## amorphous Mo oxide
ML-r2SCAN+rVV10 results
remark: a learned potential made the glass
formation energy: -2.2 eV per atom